Machine-learning estimates, not calculations

| Compound | Space group | Case | Method | Result |
|---|---|---|---|---|
| Hf0.5Zr0.5O2 in hafnia's polar orthorhombic form, with Hf and Zr in alternate (001) planes | - | Si_i^0 | estimated HSE06 | rate-limiting migration barrier 1.25 eV |
| monoclinic HfO2 | P21/c | nearest-neighbor pair of an extra, interstitial N atom and a missing Hf atom | surrogate HSE06 | binding energy (attraction positive) for v_Hf(-4) + N_i(-1) → v_Hf–N_i(-5) -0.01 eV |
| 3C-SiC | F-43m | N on C's site next to P on C's site | ML-predicted HSE06 | Fermi-level-dependent binding energy at mid-gap -0.44 eV |